Source of all values: a machine-learned model estimating the named method's output, not calculations or measurements. Some random noise has been added.

The ML-HSE06 value of the pairwise binding energy for the Se_S substitutional defect immediately neighbouring one O atom adsorbed on the sheet in monolayer WS2 (remark: all defects neutral) is 0.6 eV.
Checked the ML-HSE06 defect-pair binding energy for Bi at a site normally held by W and N at an interstitial site on neighbouring sites in WSe2 (P63/mmc) (remark: all defects neutral) and got about 0.49 eV.
The short answer is that the ML-HSE06 pair binding energy for bulk 2H-WS2 containing the S monovacancy and Hf on the W sublattice as nearest neighbours (remark: all defects neutral) is 0.6 eV.
In ML-HSE06, the neutral-state binding energy associated with a single Co interstitial with the Ti_Si substitutional defect as its nearest neighbour in hafnon, HfSiO4 is 1.66 eV.
We consider TiO2 (P42/mnm) with Te occupying one O site sitting right next to the Se_O substitutional defect, for which the ML-HSE06 defect-pair binding energy (all species neutral, positive for attraction) is about 0.92 eV.
This section concerns a single vanadium interstitial and interstitial vanadium side by side in SiC (F-43m), whose neutral-pair binding energy in ML-HSE06 is about 2.3 eV.
Density functional theory with ML-HSE06 puts the pair binding energy (energy of the isolated neutral defects minus that of the neutral pair) for the 1NN complex of the Pt interstitial with H occupying one O site in crystalline InGaZnO4, with Ga and Zn ordered in rows at 2.53 eV.
For an interstitial Cu atom with the N_As substitutional defect as its nearest neighbour in zinc-blende AlAs, we find the ML-HSE06 pair dissociation energy (energy needed to split the neutral pair into isolated neutral defects) to be 0.3 eV.
The neutral binding energy (referenced to the two isolated neutral defects, positive if pairing is favoured) that ML-HSE06 assigns to one Mn atom in an interstitial position next to the C_i defect in tetragonal SrTiO3 is 4.5 eV.
Q: What is the ML-HSE06 association energy (energy released on pairing, with all species neutral) for a single Hf atom replacing La and the O vacancy side by side in La2O3 (P-3m1)? A: 0.6 eV.
For the Ga monovacancy and a single Fe atom replacing Ga on neighbouring sites in zinc-blende GaP, the ML-HSE06 neutral complex binding energy is 0.74 eV.
Here the binding energy for C at a site normally held by O paired with an empty Sr lattice site at nearest-neighbour distance in SrTiO3 (I4/mcm) (remark: all defects neutral) is given by ML-HSE06 as 1.54 eV.
System: interstitial Zn next to the Fe_B substitutional defect in BN (F-43m); functional: ML-HSE06; neutral binding energy (referenced to the two isolated neutral defects, positive if pairing is favoured): 3.3 eV.
